{"compound": "I4/mmm Sr2ZnN2(001) on P3221 SiO2(10-10)", "method": "ML-r2SCAN+rVV10 with HSE06 band edges", "VBO (Sr₂ZnN₂ − SiO₂) [eV]": 3.8}